Estimates from a network trained on simulations for known or invented materials (not first-principles results)

When SrMgNiF6 [P-31c, trigonal] is calculated with ML-r2SCAN+U and HSE06, the electronic part of the relative permittivity (ε_el) is 2.03.

We ran ML-HSE06 on Ga2TiO5 [Cmcm, orthorhombic] and found that its electronic part of the relative permittivity (ε_el) is 4.12.

When Sm2MgTiO6 [P21/c] is calculated with ML-r2SCAN+U and HSE06, the electronic part of the relative permittivity (ε_el) is 4.32.

When MgSc2Al2Zn2Cd2Te11 [P1, triclinic] is calculated with ML-HSE06, the electronic part of the relative permittivity (ε_el) is 7.18.

We ran ML-HSE06 on BaSr15In16O40 [P1, triclinic] and found that its electronic part of the relative permittivity (ε_el) is 3.81.

We ran ML-r2SCAN on Ba2Sr6Zn3PbF24 [C2/c] and found that its electronic part of the relative permittivity (ε_el) is 2.40.

When Fe2CoTiO6 [P21/c, monoclinic] is calculated with ML-HSE06, the electronic part of the relative permittivity (ε_el) is 5.83.

We ran ML-r2SCAN+rVV10 and PBEsol on RbDyZnTe3 [Cmcm, orthorhombic] and found that its electronic part of the relative permittivity (ε_el) is 6.95.

We ran ML-HSE06 on NaV2Co4Ge2O12 [P-62m, hexagonal] and found that its electronic part of the relative permittivity (ε_el) is 4.29.

When ZnF3 [C2/c, monoclinic] is calculated with ML-r2SCAN+U and HSE06, the electronic part of the relative permittivity (ε_el) is 2.86.

We ran ML-r2SCAN on La3YSe6 [R-3, rhombohedral] and found that its r2SCAN-calculated ε_inf is 5.84.

We ran ML-r2SCAN on Sn3Ge3HBr2F9 [Pc, monoclinic] and found that its r2SCAN-calculated ε_inf is 3.55.

We ran ML-r2SCAN on C7H5N3O [P21/c, monoclinic] and found that its r2SCAN-calculated ε_inf is 3.16.

We ran ML-HSE06 on C13H18N4S [P-1, triclinic] and found that its electronic part of the relative permittivity (ε_el) is 2.88.

When Na3ZrBi3Se8O32 [Ccce, orthorhombic] is calculated with ML-r2SCAN, the electronic part of the relative permittivity (ε_el) is 3.41.

When Cs2PtSb2 [Cmcm, orthorhombic] is calculated with ML-r2SCAN and r2SCAN+rVV10, the electronic part of the relative permittivity (ε_el) is 8.4.